# Machine-learning estimates (not calculations)

Calculations on amorphous W$_{18.5}$Ge$_{8.7}$O$_{72.8}$ with ML-r²SCAN+rVV10 (remark: a learned potential made the glass) yield a Young's modulus of 38 GPa. Calculations on amorphous Si$_{25.8}$Sr$_{17.9}$O$_{29.8}$N$_{26.5}$ with ML-r²SCAN+rVV10 (remark: a learned potential made the glass) yield a Young's modulus of 92 GPa. With ML-r²SCAN+rVV10, we obtain for amorphous Zn$_{12.2}$Ga$_{12.2}$Sn$_{8.2}$In$_{8.2}$O$_{59.2}$ (remark: a learned potential made the glass) a Young's modulus of 111 GPa. With ML-r²SCAN+rVV10, we obtain for amorphous Si40B39Ni21 oxide (remark: a learned potential made the glass) a Young's modulus of 48 GPa. Calculations on amorphous Al64Fe29Na7 oxide with ML-r²SCAN+rVV10 (remark: a learned potential made the glass) yield a Young's modulus of 128 GPa. With ML-r²SCAN+rVV10, we obtain for amorphous germanium-arsenic-tellurium (40 at.% Ge, 26 at.% As and 34 at.% Te) (remark: a learned potential made the glass) a Young's modulus of 32 GPa. With ML-r²SCAN+rVV10, we obtain for amorphous C65Ba24Y11 oxynitride with 7% N (remark: a learned potential made the glass) a Young's modulus of 47 GPa. Calculations on amorphous Sn$_{16.7}$Zn$_{12.9}$Ti$_{6.1}$In$_{2.3}$O$_{62}$ with ML-r²SCAN+rVV10 (remark: a learned potential made the glass) yield a Young's modulus of 117 GPa. Calculations on amorphous Si$_{17.2}$Al$_{14.5}$Zr$_{7.4}$O$_{40.8}$N$_{20.1}$ with ML-r²SCAN+rVV10 (remark: a learned potential made the glass) yield a Young's modulus of 146 GPa. With ML-r²SCAN+rVV10, we obtain for amorphous La$_{32.8}$Al$_{7.2}$O$_{60}$ (remark: a learned potential made the glass) a Young's modulus of 82 GPa. Calculations on amorphous Si33P27Se40 with ML-r²SCAN+rVV10 (remark: a learned potential made the glass) yield a Young's modulus of 23 GPa. With ML-r²SCAN+rVV10, we obtain for amorphous Zr$_{14.4}$Pb$_{14.4}$Al$_{11.2}$O$_{60}$ (remark: a learned potential made the glass) a Young's modulus of 67 GPa. With ML-r²SCAN+rVV10, we obtain for amorphous Ta68Ti16Bi16 oxide (remark: a learned potential made the glass) a Young's modulus of 87 GPa. Calculations on amorphous Zr49Ti25Pb26 oxide with ML-r²SCAN+rVV10 (remark: a learned potential made the glass) yield a Young's modulus of 86 GPa. With ML-r2SCAN, we obtain for amorphous hafnium-tantalum-boron (11 at.% Hf, 4 at.% Ta and 85 at.% B) (remark: a learned potential made the glass; the modulus is about 15% above a fully relaxed glass's) a Young's modulus of 248 GPa. With ML-r²SCAN+rVV10, we obtain for amorphous Hf$_{22.8}$Zr$_{9.2}$Pb$_2$O$_{66}$ (remark: a learned potential made the glass) a Young's modulus of 137 GPa. With ML-r²SCAN+rVV10, we obtain for amorphous aluminum-sulfur (37 at.% Al and 63 at.% S) (remark: a learned potential made the glass) a Young's modulus of 44 GPa. Calculations on amorphous Si93Hf7 oxide with ML-r²SCAN+rVV10 (remark: a learned potential made the glass) yield a Young's modulus of 69 GPa. With ML-r²SCAN+rVV10, we obtain for amorphous La$_{40}$Sc$_{2.1}$O$_{47.5}$N$_{10.4}$ (remark: a learned potential made the glass) a Young's modulus of 72 GPa. With ML-r²SCAN+rVV10, we obtain for amorphous zirconium-carbon-nitrogen (32 at.% Zr, 62 at.% C and 6 at.% N, density 3.153 g/cm³) (remark: a learned potential made the glass) a Young's modulus of 381 GPa. Calculations on amorphous SiCN:H (50 at.% Si, 35 at.% C, 9 at.% N and 6 at.% H, density 2.580 g/cm³) with ML-r²SCAN+rVV10 (remark: a learned potential made the glass) yield a Young's modulus of 216 GPa. With ML-r²SCAN+rVV10, we obtain for amorphous Ge18In8S65Al9 (remark: a learned potential made the glass) a Young's modulus of 24 GPa. Calculations on amorphous Ga$_{15.8}$Si$_{12.9}$In$_{5.2}$Ge$_{2.9}$O$_{63.2}$ with ML-r²SCAN+rVV10 (remark: a learned potential made the glass) yield a Young's modulus of 82 GPa. Calculations on amorphous Ge25Si12Se63 with ML-r²SCAN+rVV10 (remark: a learned potential made the glass) yield a Young's modulus of 17 GPa.